Estimates, from a fitted model

For each compound: ML-estimated formation enthalpy [eV atom⁻¹]; ML-estimated θ_D [kelvin]; ML-estimated thermal conductivity λ [W/(m K)]; ML-estimated melting temperature T_m [K]
ScNi2Ge: -0.67, 386, 12.0, 1673
Cs3Li(MoO4)2: -2.25, 205, 1.28, 1106
LiRu: 0.04, 356, 46.0, 1263
trigonal Cu(AgO)2 (P-3m1): -0.41, 196, 2.21, 1093
La2Tl: -0.42, 161, 3.69, 1404
orthorhombic Ni(SbS2)2 (Pnma): -0.36, 229, 1.48, 907
YFe: -0.05, 295, 10.7, 1405
Zn2C: 0.15, 506, 13.6, 1444
PdFeSe: -0.33, 215, 3.40, 1145
Ho2Sn2S7: -1.35, 291, 0.93, 1394
CaPN2: -1.19, 606, 8.6, 1701
Na3Ge: -0.17, 254, 2.80, 823
Mg7B: -0.04, 433, 57, 928
ZrMg2: -0.08, 351, 22.2, 1223
orthorhombic Sb0.9958Te0.0042 (Cmce): -0.01, 195, 15.9, 744
Ba2TeO3: -2.37, 255, 1.63, 1557
Sn3O (R-3c): -0.61, 198, 13.6, 724
Be2Ge: -0.09, 707, 41.6, 1567
rubidium monophosphide: -0.50, 187, 1.19, 897
In6Ni3Hg2O14: -1.52, 332, 4.41, 1712
Ni3O: -0.45, 385, 24.2, 1396
scandium(III) selenide: -1.91, 297, 2.88, 1813
GeSnO: -0.86, 261, 15.1, 870
Ba2Na6MnS6: -1.56, 278, 1.45, 1317